A machine-learned model estimated all of the following values to approximate the stated functional; they are not calculations or measurements. Some random noise has been added.

For a system consisting of the defect in silicon made by adding interstitial H to the vacancy-dopant cluster In3V (remark: all defects neutral), the ML-estimated HSE06 interstitial trapping energy is about 1.93 eV.
For germanium with the Ta_i defect sitting right next to one C atom in place of a host Ge atom, we find the ML-estimated HSE06 pair binding strength (energy by which the neutral pair lies below its separate neutral constituents) to be about 1.71 eV.
Evaluating the defect binding energy (pair and separate parts all uncharged, positive means bound) for a pair of adjacent defects in Si comprising the vanadium interstitial and a single Ta interstitial with ML-estimated HSE06 gives about 1.07 eV.
For a single TeV defect in germanium after capturing the Pt_i defect, the incremental binding energy (separate cluster and interstitial minus the combined complex, all neutral) expected from ML-estimated HSE06 is 3.4 eV.
Method: ML-estimated HSE06; property: pair binding energy; structure: the first-neighbour pair formed by Ti occupying one Ge site and the Mo interstitial in Ge (Fd-3m) (remark: all defects neutral); value: about 1.5 eV.
The ML-estimated HSE06 functional places the neutral-pair binding energy for SiGe, ordered as zinc blende (the real alloy is random) with an extra Ru atom between lattice sites sitting right next to Bi at a site normally held by Ge at 0.8 eV.
ML-estimated HSE06 predicts the pair binding energy for Ta substituting for Si with an interstitial Mn atom as its nearest neighbour in SiGe (F-43m) (remark: all defects neutral) to be 1.58 eV.
Entry for a single Cr interstitial held at the vacancy-centred MgV cluster in germanium: ML-estimated HSE06 neutral-interstitial binding energy = about 2.5 eV.
